Estimated by a model fitted to DFT

Within estimated HSE06, interstitial F next to interstitial Ni in monoclinic ZrO2 is found to have a binding energy (positive if they attract) (F_i(0) + Ni_i(+2) → F_i–Ni_i(+2)) of 0.57 eV.
Within estimated HSE06, the Mo_W-K_i complex in bulk 2H-WS2 is found to have an equilibrium binding energy at mid-gap of -0.07 eV.
In on B's site next to Sc on B's site in cubic BN was studied in ML-estimated HSE06, where its binding energy, neutral complex from neutral partners equals -0.21 eV.
A V_N vacancy beside an In_Si substitution in beta-Si3N4 was studied in estimated HSE06, where its energy released by the reaction In_Si(-1) + v_N(0) → In_Si–v_N(-1) equals 1.77 eV.
A Fe interstitial beside an Ag atom occupying a Si site in silicon was studied in ML-estimated HSE06, where its complex binding energy, Ag_Si(-1) + Fe_i(0) → Ag_Si–Fe_i(-1) equals 1.15 eV.
A complex of Br on the P site and an I atom occupying a P site in zinc-blende GaP in F-43m was studied in estimated HSE06, where its energy lowering upon pairing, Br_P(+2) + I_P(+2) → Br_P–I_P(+4) equals -1.23 eV.
Interstitial Co next to interstitial H in diamond (C) was studied in ML-predicted HSE06, where its binding energy (attraction positive) for Co_i(+1) + H_i(+1) → Co_i–H_i(+2) equals -0.73 eV.
A Ni interstitial beside Re at a Ga site in wurtzite GaN was studied in estimated HSE06, where its charge-conserving binding energy for Re_Ga(0) + Ni_i(0) → Re_Ga–Ni_i(0) equals 0.66 eV.
The Ca_Ge-N_Si complex in zinc-blende SiGe in F-43m (an ordered alloy) was studied in ML-estimated HSE06, where its binding energy (positive if they attract) (Fermi level at mid-gap) equals 2.07 eV.
B on Si's site next to Se on O's site in alpha-quartz SiO2 in P3221 was studied in ML-predicted HSE06, where its fixed-charge binding energy (q = +1) equals 3.31 eV.
Within ML-predicted HSE06, N on O's site next to Nb on In's site in bixbyite In2O3 is found to have a pair binding energy at total charge +6 of -2.3 eV.
A complex of a Ba_Zr substitution and a H_i interstitial in Hf0.5Zr0.5O2 in hafnia's polar orthorhombic form, with Hf and Zr in alternate (001) planes was studied in ML-estimated HSE06, where its binding energy (positive if they attract) (Ba_Zr(-2) + H_i(-1) → Ba_Zr–H_i(-3)) equals 0.49 eV.
Interstitial H and the P_Ca substitutional defect side by side in cubic CaF2 was studied in ML-HSE06, where its charge-conserving binding energy for P_Ca(+1) + H_i(+1) → P_Ca–H_i(+2) equals 0.65 eV.
Within surrogate HSE06, Ca occupying one Al site paired with one Zn atom in place of a host Al atom at nearest-neighbour distance in corundum (Al2O3) is found to have a binding energy (positive if they attract) (Ca_Al(0) + Zn_Al(0) → Ca_Al–Zn_Al(0)) of 0.58 eV.
Within surrogate HSE06, a single Se atom replacing O next to Mn on the Hf sublattice in polar orthorhombic HfO2 is found to have a complex binding energy, Mn_Hf(+1) + Se_O(+2) → Mn_Hf–Se_O(+3) of 1.26 eV.
One P atom in place of a host Zn atom paired with As on the Zn sublattice at nearest-neighbour distance in cubic ZnSe was studied in surrogate HSE06, where its binding energy with the Fermi level at the conduction band's bottom equals -0.25 eV.
Within ML-predicted HSE06, Co occupying one Si site immediately neighbouring O occupying one C site in 4H-SiC is found to have a neutral complex dissociation energy of 4.5 eV.
Within ML-predicted HSE06, F substituting for O paired with Ti at a Be site in wurtzite BeO in P63mc is found to have a binding energy in the neutral charge state of 1.82 eV.
Y substituting for Ga adjacent to a single Re atom replacing Ga in monoclinic Ga2O3 was studied in estimated HSE06, where its binding energy (positive if they attract) (Fermi level at mid-gap) equals 0.06 eV.
Within surrogate HSE06, the Mn_Al-H_i complex in wurtzite AlN in P63mc is found to have a binding energy in the neutral charge state of 3.09 eV.
Al on Zn's site next to interstitial Co in wurtzite ZnO was studied in ML-estimated HSE06, where its binding energy of the neutral pair equals -0.7 eV.
Within ML-HSE06, Sb substituting for Ge next to a C interstitial in alpha-Ge is found to have a binding energy (positive if they attract) (Sb_Ge(+1) + C_i(-1) → Sb_Ge–C_i(0)) of 0.48 eV.
Ga replacing a Ti atom next to a Zr_Ti substitution in rutile TiO2 was studied in ML-predicted HSE06, where its fixed-charge binding energy (q = 0) equals 0 eV.
The nearest-neighbour pair of the Sn-on-Ga substitution and the K interstitial in InGaZnO4 in P2/m (an ordered alloy) was studied in ML-estimated HSE06, where its energy released by the reaction Sn_Ga(+1) + K_i(+1) → Sn_Ga–K_i(+2) equals -0.37 eV.